ML estimates for materials that may not exist:

Task: estimate the ML-r2SCAN+rVV10 result for HfSiAlON glass (18 at.% Hf, 12.3 at.% Si, 4.9 at.% Al, 58.3 at.% O and 6.5 at.% N) (remark: a learned potential made the glass).
Answer: formation energy -3.15 eV per atom